Neural-network predictions for known or invented materials (not simulated directly)

Crystal & Symmetry & System & Method & Result \\
\hline
tetragonal RbKAuBi & I4/mmm, No. 139 & at 300 kelvin & ML-r2SCAN+rVV10 & lattice thermal conductivity κ_pure of isotopically pure material 0.53 W m⁻¹ K⁻¹ \\
monoclinic Na5Er2Fe3O10 & C2/c, No. 15 & - & ML-r2SCAN+U & effective mass (holes) 5.8 mₑ \\